Estimates for ideal, clean interfaces

{"compound": "3C-Ag(111) deposited on cubic HfRu(110)", "method": "ML-estimated r2SCAN+rVV10", "interfacial work of separation [J m⁻²]": 2.88}
{"compound": "tetragonal ZrAl3(101) deposited on cubic TiN(100)", "method": "ML-estimated r2SCAN+rVV10", "interfacial work of separation [J m⁻²]": 1.76}
{"compound": "tetragonal In2S3(001) deposited on B1 KF(100)", "method": "ML-estimated r2SCAN+rVV10", "interfacial work of separation [J m⁻²]": 0.48}
{"compound": "I-42d ZnGeP2(110) on Pnma NaMgF3(001)", "method": "ML-estimated r2SCAN+rVV10", "interfacial work of separation [J m⁻²]": 0.68}
{"compound": "D019 Ti3Al(20-21) deposited on orthorhombic Cu2GeTe3(010)", "method": "ML-estimated r2SCAN+rVV10", "interfacial work of separation [J m⁻²]": 2.28}
{"compound": "α-GaF3(10-14) deposited on trirutile-type Bi2MgO6(110)", "method": "ML-estimated r2SCAN+rVV10", "interfacial work of separation [J m⁻²]": 1.53}
{"compound": "orthorhombic Mo2C(010) deposited on trigonal Ti2O(10-10)", "method": "ML-estimated r2SCAN+rVV10", "interfacial work of separation [J m⁻²]": 5.27}
{"compound": "face-centered cubic Pd(110) deposited on orthorhombic Pd2B(010)", "method": "ML-estimated r2SCAN+rVV10", "interfacial work of separation [J m⁻²]": 3.63}
{"compound": "ζ-Fe2N-type W2C(101) deposited on cubic YPt3(111)", "method": "ML-estimated r2SCAN+rVV10", "interfacial work of separation [J m⁻²]": 3.74}
{"compound": "WC-type ZrTe(10-10) deposited on hexagonal Ru(10-11)", "method": "ML-estimated r2SCAN+rVV10", "interfacial work of separation [J m⁻²]": 2.2}
{"compound": "Fm-3m TaN(100) on I4/mmm NbGa3(001)", "method": "ML-estimated r2SCAN+rVV10", "interfacial work of separation [J m⁻²]": 2.33}
{"compound": "monoclinic AlNbO4(001) deposited on rhombohedral Sr2NI(0001)", "method": "ML-estimated r2SCAN+rVV10", "interfacial work of separation [J m⁻²]": 0.18}